# Machine-learning estimates for known or invented materials

Task: estimate the ML-r2SCAN meta-GGA result for a neutral Bi vacancy defect in Y4Bi3Te (space group #166) (in the bismuth-rich limit).
Answer: variation of the total magnetic moment 0.02 Bohr magnetons

Task: estimate the ML-r2SCAN meta-GGA result for a neutral O vacancy defect in LiPaO3 (space group #167) (in the oxygen-rich limit).
Answer: variation of the total magnetic moment 0.02 Bohr magnetons

Task: estimate the ML-r²SCAN+U result for a neutral O vacancy in Ba3CoTa2O9 (space group P-3m1) (O-rich).
Answer: variation of the total magnetic moment 0.01 Bohr magnetons

Task: estimate the ML-r2SCAN meta-GGA result for a neutral Co vacancy defect in Co3Ir (space group #221) (in the cobalt-rich limit).
Answer: variation of the total magnetic moment -1.85 Bohr magnetons

Q: What does ML-r2SCAN meta-GGA give for a neutral In vacancy defect in Ac2CuInO6 (space group #14) (in the indium-rich limit)?
A: The variation of the total magnetic moment is 1.10 Bohr magnetons.

Task: estimate the ML-r2SCAN meta-GGA result for a neutral V vacancy in YVO4 (space group I41/amd) (V-rich).
Answer: variation of the total magnetic moment 1.02 Bohr magnetons

Q: What does ML-r2SCAN meta-GGA give for a neutral Ge vacancy defect in Zr5Ge4 (space group #62) (in the germanium-rich limit)?
A: The variation of the total magnetic moment is 0.00 Bohr magnetons.

Q: What does ML-r2SCAN meta-GGA give for a neutral O vacancy defect in Ba5Ge8O21 (space group #15) (in the oxygen-rich limit)?
A: The variation of the total magnetic moment is 0.00 Bohr magnetons.

Task: estimate the ML-r2SCAN meta-GGA result for a neutral O vacancy defect in BaNb10SiO19 (space group #173) (in the oxygen-rich limit).
Answer: variation of the total magnetic moment 0.00 Bohr magnetons

Task: estimate the ML-r2SCAN meta-GGA result for a neutral Al vacancy defect in La6BeAlVO14 (space group #25) (in the aluminum-rich limit).
Answer: variation of the total magnetic moment 1.05 Bohr magnetons

Task: estimate the ML-r2SCAN meta-GGA result for a neutral Cu vacancy in Sr2Cu2As3 (space group C2/m) (Cu-rich).
Answer: variation of the total magnetic moment 0.00 Bohr magnetons

Q: What does ML-r2SCAN meta-GGA give for a neutral Nb vacancy defect in TmNb7O19 (space group #188) (in the niobium-rich limit) (remark: 4f moments left out)?
A: The variation of the total magnetic moment is 1.06 Bohr magnetons.

Task: estimate the ML-r²SCAN+rVV10 result for a neutral O vacancy defect in C14H13P5OZn (space group #2) (in the oxygen-rich limit).
Answer: variation of the total magnetic moment -0.01 Bohr magnetons

Q: What does ML-r2SCAN meta-GGA give for a neutral O vacancy defect in Ba2ZnO3 (space group #62) (in the oxygen-rich limit)?
A: The variation of the total magnetic moment is 0.00 Bohr magnetons.

Q: What does ML-r2SCAN meta-GGA give for a neutral N vacancy defect in Sr5Si2N6 (space group #12) (in the nitrogen-rich limit)?
A: The variation of the total magnetic moment is 1.06 Bohr magnetons.

Task: estimate the ML-r2SCAN meta-GGA result for a neutral Sn vacancy in Y5VCu2Sn5 (space group P63/mcm) (Sn-rich).
Answer: variation of the total magnetic moment 0.11 Bohr magnetons

Task: estimate the ML-r2SCAN meta-GGA result for a neutral Mo vacancy defect in ZnMoO4 (space group #13) (in the molybdenum-rich limit).
Answer: variation of the total magnetic moment 0.02 Bohr magnetons

Task: estimate the ML-r²SCAN+rVV10 result for a neutral S vacancy defect in MgAl4S7 (space group #31) (in the sulfur-rich limit).
Answer: variation of the total magnetic moment 0.01 Bohr magnetons

Q: What does ML-r2SCAN meta-GGA give for a neutral Ir vacancy defect in CaHfIrSi2 (space group #119) (in the iridium-rich limit)?
A: The variation of the total magnetic moment is 0.00 Bohr magnetons.

Task: estimate the ML-r²SCAN+rVV10 result for a neutral Se vacancy in CaSe (space group P63mc) (Se-rich).
Answer: variation of the total magnetic moment 0.00 Bohr magnetons

Q: What does ML-r2SCAN meta-GGA give for a neutral Al vacancy defect in YIrAl (space group #62) (in the aluminum-rich limit)?
A: The variation of the total magnetic moment is 0.00 Bohr magnetons.

Q: What does ML-r²SCAN+U give for a neutral Ra vacancy defect in Ra2YCo3O7 (space group #10) (in the radium-rich limit)?
A: The variation of the total magnetic moment is 0.04 Bohr magnetons.

Q: What does ML-r2SCAN meta-GGA give for a neutral Au vacancy defect in gamma2-Zn3Au (in the gold-rich limit)?
A: The variation of the total magnetic moment is -0.01 Bohr magnetons.

Task: estimate the ML-r2SCAN meta-GGA result for a neutral Na vacancy defect in Na2HfO3 (space group #148) (in the sodium-rich limit).
Answer: variation of the total magnetic moment 1.01 Bohr magnetons

Q: What does ML-r2SCAN meta-GGA give for a neutral O vacancy defect in Gd2Pb2O7 pyrochlore (in the oxygen-rich limit)?
A: The variation of the total magnetic moment is 0.00 Bohr magnetons.

Task: estimate the ML-r2SCAN meta-GGA result for a neutral Pd vacancy defect in PdAu3Al2 (space group #12) (in the palladium-rich limit).
Answer: variation of the total magnetic moment 0.00 Bohr magnetons

Task: estimate the ML-r2SCAN meta-GGA result for a neutral S vacancy defect in Sb6P3Se2S (space group #12) (in the sulfur-rich limit).
Answer: variation of the total magnetic moment 0.01 Bohr magnetons

Q: What does ML-r2SCAN meta-GGA give for a neutral As vacancy defect in Zn2As (space group #225) (in the arsenic-rich limit)?
A: The variation of the total magnetic moment is 0.00 Bohr magnetons.

Q: What does ML-r²SCAN+rVV10 give for a neutral Pd vacancy defect in Cd2FeTe10Pd3 (space group #44) (in the palladium-rich limit)?
A: The variation of the total magnetic moment is 0.01 Bohr magnetons.

Q: What does ML-r²SCAN+U give for a neutral O vacancy defect in Pb2Cr3O8 (space group #186) (in the oxygen-rich limit)?
A: The variation of the total magnetic moment is 2.17 Bohr magnetons.

Q: What does ML-r2SCAN meta-GGA give for a neutral C vacancy defect in W2CAs (space group #194) (in the carbon-rich limit)?
A: The variation of the total magnetic moment is 0.00 Bohr magnetons.

Q: What does ML-r2SCAN meta-GGA give for a neutral O vacancy defect in CrTi2O (space group #65) (in the oxygen-rich limit)?
A: The variation of the total magnetic moment is 0.02 Bohr magnetons.